# Values estimated by a neural network for known or invented materials

[an ML model of a dielectric-dependent hybrid with spin–orbit coupling] β-Al₀.₇₅In₀.₂₅GaO₃/β-(Al₀.₇₅In₀.₂₅)₂O₃ heterojunction on β-Al₀.₂₅In₀.₂₅Ga₁.₅O₃(001) (remark: this method failed a lab check): CBM of the second layer relative to the first layer = 0.4 eV